TiHPdO4 (P1, No. 1) by ML-r2SCAN+U -> formation energy -1.81 eV/atom
CuPt4Se8 (F-43m) by ML-r²SCAN -> formation energy -0.37 eV/atom
C16H12N2S3 (P-1, No. 2) by ML-r2SCAN+rVV10 -> formation energy 0.06 eV/atom
V2TiC (Cmmm, No. 65) by ML-r²SCAN -> formation energy -0.43 eV/atom